Crystal	Space group	Functional	R2SCAN gap with the coupling [eV]
Te13H10BrN3O2	P-1	ML-r2SCAN + spin-orbit coupling	0.93
Rb3Cl2Br	P-3m1	ML-r2SCAN + spin-orbit coupling	5.17
CuAlSi2N4	I-4	ML-r2SCAN + spin-orbit coupling	2.28
P4H2Cl2N2	P21/c	ML-r2SCAN + spin-orbit coupling	3.16
sodium perrhenate	I41/a	ML-r2SCAN + spin-orbit coupling	4.09
KNbO2F2	P21/c	ML-r2SCAN + spin-orbit coupling	3.57
C12H8N2O7Te	Cc	ML-r2SCAN + spin-orbit coupling	2.15
barium zirconium borate	P-42c	ML-r2SCAN + spin-orbit coupling	4.57
C18H8B2As4S4	P-1	ML-r2SCAN + spin-orbit coupling	1.62
Cu8GeSe6	Pmn21	ML-r2SCAN + spin-orbit coupling	0.44
Tl2SbCl3F2	P-1	ML-r2SCAN + spin-orbit coupling	3.04
SrBiO2I	Cmcm	ML-r2SCAN + spin-orbit coupling	3.18
YLiTeS	P21	ML-r2SCAN + spin-orbit coupling	1.66
Sc4N2Se3	C2/m	ML-r2SCAN + spin-orbit coupling	1.29
C2H20CdN6O12S2	P-1	ML-r2SCAN + spin-orbit coupling	5.15
ZrPtSn	F-43m	ML-r2SCAN + spin-orbit coupling	1.06